Estimated by a model fitted to DFT

cubic Na(110)/tetragonal ZnSnP2(101) stack
functional: ML-estimated r2SCAN+rVV10
remark: this method failed a lab check: work of separation
work of interfacial separation: 1.33 J m-2

cubic Ta(110)/orthorhombic Ir2Si(100) stack
functional: ML-estimated r2SCAN+rVV10
work of interfacial separation: 5.7 J m-2

cubic Bi2Ru2O7(111)/cubic Pd(111) stack
functional: ML-estimated r2SCAN+rVV10
work of interfacial separation: 2.12 J m-2

cubic FeCo(110)/tetragonal Ta2B(211) stack
functional: ML-estimated r2SCAN+rVV10
work of interfacial separation: 5.21 J m-2

tetragonal HfH2(101)/tetragonal TaP(103) stack
functional: ML-estimated r2SCAN+rVV10
work of interfacial separation: 2.73 J m-2

hexagonal BaAg5(10-10)/cubic ScSb(100) stack
functional: ML-estimated r2SCAN+rVV10
work of interfacial separation: 1.12 J m-2

trigonal SrMg2Bi2(0001)/rhombohedral CaCO3(0001) stack
functional: ML-estimated r2SCAN+rVV10
work of interfacial separation: 0.84 J m-2

Pm-3m RuAl(100) on I41md NbAs(101)
functional: ML-estimated r2SCAN+rVV10
work of interfacial separation: 4.89 J m-2

hexagonal PtSn(10-10)/hexagonal PtSb(10-10) stack
functional: ML-estimated r2SCAN+rVV10
work of interfacial separation: 2.16 J m-2

SiO2(101) (P41212)/trigonal SrMg2Bi2(0001) stack
functional: ML-estimated r2SCAN+rVV10
work of interfacial separation: 1.97 J m-2

trigonal BeF2(10-10)/monoclinic MgWO4(010) stack
functional: ML-estimated r2SCAN+rVV10
work of interfacial separation: 1.3 J m-2

hexagonal Mo2GaC(0001)/rhombohedral B6P(0001) stack
functional: ML-estimated r2SCAN+rVV10
remark: this method failed a lab check: work of separation
work of interfacial separation: 4.91 J m-2

Fm-3m Cu(100) on Cmc21 Rb2Se3(010)
functional: ML-estimated r2SCAN+rVV10
remark: this method failed a lab check: work of separation
work of interfacial separation: 1.04 J m-2

Cmcm ScSi(001) on I4/mmm NbPd3(001)
functional: ML-estimated r2SCAN+rVV10
work of interfacial separation: 3.34 J m-2

orthorhombic FeSi2(010)/rhombohedral CuAlO2(01-12) stack
functional: ML-estimated r2SCAN+rVV10
work of interfacial separation: 1.01 J m-2

orthorhombic Cu3Ge(100)/cubic HfMo2(110) stack
functional: ML-estimated r2SCAN+rVV10
work of interfacial separation: 3.9 J m-2

Fm-3m Ag(100) on Pm-3m NbO(110)
functional: ML-estimated r2SCAN+rVV10
work of interfacial separation: 1.4 J m-2

Pnma Nb2C(100) on P4/mmm TlAlF4(001)
functional: ML-estimated r2SCAN+rVV10
remark: this method failed a lab check: work of separation
work of interfacial separation: 1.01 J m-2

hexagonal Cd(10-11)/tetragonal AgInSe2(101) stack
functional: ML-estimated r2SCAN+rVV10
remark: this method failed a lab check: work of separation
work of interfacial separation: 0.87 J m-2

cubic V3Sn(100)/cubic TbTe(100) stack
functional: ML-estimated r2SCAN+rVV10
work of interfacial separation: 1.64 J m-2

tetragonal TiGa3(001)/orthorhombic ZrO2(100) stack
functional: ML-estimated r2SCAN+rVV10
remark: this method failed a lab check: work of separation
work of interfacial separation: 2.18 J m-2

cubic TbMg(110)/tetragonal Gd2BiO2(103) stack
functional: ML-estimated r2SCAN+rVV10
work of interfacial separation: 1.41 J m-2

hexagonal WN(10-12)/cubic SrTiO3(100) stack
functional: ML-estimated r2SCAN+rVV10
remark: this method failed a lab check: work of separation
work of interfacial separation: 3.1 J m-2

hexagonal ZrNi3(10-10)/cubic HfC(100) stack
functional: ML-estimated r2SCAN+rVV10
work of interfacial separation: 3.04 J m-2